Estimates, from a fitted model

Columns: ML-estimated lattice constant [Å]; ML-estimated incompressibility [GPa]
rhombohedral MnPSe1.94S1.06 (R-3), 5.952 33.9
tetragonal H6NaW (P-4c2), 6.42 24.5
rhombohedral RuInO2 (R-3m), 3.149 172
cubic Mn3Ga0.54Sn0.46 (Pm-3n), 5.603 82
Er4SiIr (F-43m), 10.64 83
ZrSnSe (P4/nmm), 3.888 103
RuO1.88F1.12 (Pm-3m), 4.426 100
rhombohedral As4Se2.49S0.51 (R-3m), 4.501 31.1
Nd16Ga10Au3 (P-62m), 9.39 61
cubic Yb1.98In0.02MgS4 (Fd-3m), 11.09 71
rhombohedral LaRbF6 (R-3), 7.66 29.0
rhombohedral RhAgF6 (R-3), 5.194 23.9
hexagonal NiSm3NdO7 (P63), 6.279 153
Ca3H12Au2O12 (Ia-3d), 8.03 53
Sr2FeOsO6 (Fm-3m), 6.031 159
tetragonal LaIr0.98Nb0.02Si3 (I4mm), 4.257 128
Al2Zn3Si3O12 (Ia-3d), 11.62 179
hexagonal NiGaHf (P-62m), 7.03 161
cubic Co2Li (Fd-3m), 6.091 105
tetragonal AgFeTeSe (I-42d), 5.945 40.7
rhombohedral DyRbSe2 (R-3m), 4.207 39.8
cubic VTmBa2O6 (Fm-3m), 8.56 130
K2CsAuF6 (Fm-3m), 7.99 27.7
cubic Mn2Ti3LiO8 (Fd-3m), 8.09 151
tetragonal InZn2AgO4 (I-42m), 5.028 121
hexagonal Ta0.5Ce0.5Cu2 (P6/mmm), 5.302 114
cubic InBi3Ba3 (I-43d), 12.37 29.4
cubic Fe3Tl (Pm-3m), 4.616 105
cubic PdNi4 (Im-3m), 3.509 182
rhombohedral Cu3ZnH6Br2O6 (R-3m), 6.88 46.3
rhombohedral Be3NaSr3N3O9F4 (R3m), 7.26 48.7
hexagonal CaY4S6O (P63mc), 8.23 83